- NpK2Se3 (C2/m): ML-HSE06 predicted VBM–CBM gap 2.26 eV
- KGeNH4F14 (P1): ML-HSE06 predicted VBM–CBM gap 6.72 eV
- ReO2Br3 (Pnnm): ML-HSE06 predicted VBM–CBM gap 2.00 eV
- TiFeBiCaO6 (R3): ML-HSE06 predicted VBM–CBM gap 3.59 eV
- VCuP2S6 (P1): ML-HSE06 predicted VBM–CBM gap 1.89 eV
- SrZnTe2 (P21): ML-HSE06+D3 predicted VBM–CBM gap 2.20 eV
- Sr4Mo4O11 (C2/m): ML-HSE06 predicted VBM–CBM gap 0.65 eV
- NpAc2K3Te6 (C2/m): ML-HSE06 predicted VBM–CBM gap 2.20 eV
- PbSnBr4Cl4 (Pnma): ML-HSE06 predicted VBM–CBM gap 2.35 eV
- LaIrPdGe2 (P4/nmm): ML-HSE06 predicted VBM–CBM gap 0.00 eV
- RbLaPtTe (P4/mmm): ML-HSE06 predicted VBM–CBM gap 1.28 eV
- ordered In1.5Ga0.5F3 (Fm-3m): ML-HSE06 predicted VBM–CBM gap 3.00 eV
- OAsBi (Pnma): ML-HSE06 predicted VBM–CBM gap 0.04 eV
- PdAgNaSe3 (P-31m): ML-HSE06 predicted VBM–CBM gap 0.11 eV
- Zn2P2S6 (C2/m): ML-HSE06 predicted VBM–CBM gap 3.23 eV
- Zn4Tl4O6SeS3 (R3m): ML-HSE06 predicted VBM–CBM gap 1.12 eV
- Ca3Ag4Si3 (R-3m): ML-HSE06 predicted VBM–CBM gap 0.00 eV
- K2MnIn2O6 (C2/m): ML-HSE06 predicted VBM–CBM gap 3.83 eV
- Cr16AsS15 (Cm): ML-HSE06 predicted VBM–CBM gap 0.17 eV
- CaFrRbBr4 (Imma): ML-HSE06 predicted VBM–CBM gap 5.24 eV
- ScP3O9 (C2/c): ML-HSE06 predicted VBM–CBM gap 7.25 eV
- W3Sn2V9Se24 (Pmm2): ML-HSE06 predicted VBM–CBM gap 0.06 eV
- K3AuF6 (P21/c): ML-HSE06 predicted VBM–CBM gap 4.24 eV
- InBiBr6 (C2): ML-HSE06 predicted VBM–CBM gap 3.59 eV